CoTi on amorphous SiO2 | ML-DFT (r2SCAN) (remark: a learned potential made the glass; this method failed a lab check) | effective gate work function φm,eff 3.73 eV
Mn3SrGe2 (space group #194) | ML-hybrid DFT (HSE06) | predicted band gap Eg 0.00 eV